ML-r²SCAN gives Tl₃Cr₂O₈ (space group Cmce) a formation energy of -1.48 eV per atom.
ML-r2SCAN+rVV10 gives C6H8Ag5N3O11S2 (space group C2/m) a formation energy of -0.56 eV per atom.
ML-r²SCAN predicts that Li6Hg3Tl (space group P21/m) has a formation energy of -0.31 eV per atom.
ML-r²SCAN gives Sc2Al10Zn3Ni3Pd2 (space group P-3m1) a formation energy of -0.58 eV per atom.
ML-r²SCAN gives VNiAg (space group Imm2) a formation energy of 0.05 eV per atom.
ML-r²SCAN gives KTcO₄ (space group R3) a formation energy of -1.81 eV per atom.
ML-r2SCAN+U predicts that TlLa(CO₃)₂ (space group C2/c) has a formation energy of -2.15 eV per atom.
ML-r2SCANh gives LiSr₃OsS₆ (space group R3̄c) a formation energy of -1.62 eV per atom.
ML-r2SCAN+rVV10 predicts that BaCaPtAl (space group R3m) has a formation energy of -0.66 eV per atom.
ML-r²SCAN predicts that Y₈Mg₄PtAu₂ (space group I4/m) has a formation energy of -0.48 eV per atom.
ML-r²SCAN predicts that Cu₄O(VO₄)₂ (space group P1̄) has a formation energy of -1.56 eV per atom.
ML-r2SCAN+rVV10 predicts that Ba3(TeO4)2(OH)2·H2O (space group C2/c) has a formation energy of -1.85 eV per atom.
ML-r²SCAN gives BaLaPd₂Al₄ (space group R3̄m) a formation energy of -0.64 eV per atom.
ML-HSEsol predicts that FeAl₂F₉ (space group P3̄c1) has a formation energy of -3.40 eV per atom.
ML-r²SCAN gives Ca₄Ni₃O₁₀ (space group C2/m) a formation energy of -2.00 eV per atom.
ML-r²SCAN gives MgCu₃H (space group Pm3̄m) a formation energy of -0.01 eV per atom.
ML-r²SCAN predicts that SrInGa4 (space group Cmcm) has a formation energy of -0.25 eV per atom.
ML-r²SCAN predicts that Y₃Sc₃InGe (space group P4/nbm) has a formation energy of -0.47 eV per atom.
ML-r2SCAN+rVV10 gives Ta₂NiS₅ (space group P1̄) a formation energy of -1.04 eV per atom.
ML-r²SCAN predicts that Hf2ZrZn6 (space group P6/mmm) has a formation energy of -0.30 eV per atom.
ML-r²SCAN gives Hf₄PSe₅ (space group C2/m) a formation energy of -1.47 eV per atom.
ML-r2SCAN+rVV10 gives CsY2AsTe2 (space group P-3m1) a formation energy of -1.69 eV per atom.
ML-HSE06 gives Ba₂In₂O₅ (space group C2/c) a formation energy of -2.07 eV per atom.
ML-r2SCAN+rVV10 predicts that RbPuH₂Cl₈ (space group P1̄) has a formation energy of -1.50 eV per atom.